Machine-learning estimates, not calculations

1. film of SmRh(111) (Pm-3m) on barium fluoride (111) (Fm-3m): ML-r²SCAN+rVV10 (remark: this method failed a lab check: work of separation) interface separation energy 0.96 J/m2
2. film of Nb3B2(111) (P4/mbm) on LaZn5(10-10) (P6/mmm): ML-r²SCAN+rVV10 interface separation energy 3.74 J/m2
3. film of La2BiO2(101) (I4/mmm) on NbPd3(001) (I4/mmm): ML-r²SCAN+rVV10 interface separation energy 2.51 J/m2
4. film of copper(II) sulfide (0001) (P63/mmc) on lead titanate (100) (P4mm): ML-r²SCAN+rVV10 (remark: this method failed a lab check: work of separation) interface separation energy 0.85 J/m2
5. R-3m Bi4Se3(0001) on Fm-3m CdF2(111): ML-r²SCAN+rVV10 (remark: this method failed a lab check: work of separation) interface separation energy 0.41 J/m2
6. film of Cu6Sn5(110) (C2/c) on YCu5(11-21) (P6/mmm): ML-r²SCAN+rVV10 interface separation energy 2.6 J/m2
7. film of Co2FeAl(110) (Fm-3m) on silver gallium sulfide (101) (I-42d): ML-r²SCAN+rVV10 (remark: this method failed a lab check: work of separation) interface separation energy 1.84 J/m2
8. vanadium(110) in contact with C49-structured titanium disilicide (010): ML-r²SCAN+rVV10 (remark: this method has passed no lab check, and failed one on pairs that react) work of interfacial separation per unit area 5 J/m2